Surrogate-model predictions

{"compound": "Fm-3m Al(100) on Pm-3m LaPb3(100)", "method": "ML-r2SCAN+rVV10", "separation work [J/m²]": 1.54}
{"compound": "P-6m2 NbN(10-11) on Fd-3m SrPd2(110)", "method": "ML-r2SCAN+rVV10", "separation work [J/m²]": 2.89}
{"compound": "BaAg5 (11-21)/CdP2 (010)", "method": "ML-r2SCAN+rVV10", "remark": "this method failed a lab check: work of separation", "separation work [J/m²]": 1.27}
{"compound": "hexagonal La (0001)/Li3As (10-10)", "method": "ML-r2SCAN+rVV10", "remark": "this method failed a lab check: work of separation", "separation work [J/m²]": 0.92}